At the ML-r²SCAN+rVV10 level, C26H24N2O4 in P-1 shows a hole effective mass mp* of 8 m0.

At the ML-r2SCAN level, Cs2K2Cd3O5 in P-1 shows a hole effective mass mp* of 6 m0.

According to ML-r²SCAN+rVV10, Tl2NaB2Br8Cl in P21/m has a hole effective mass mp* of 2.5 m0.

At the ML-r²SCAN+U+rVV10 level, PbAgInPuCl10 in Pmm2 shows a hole effective mass mp* of 2.3 m0.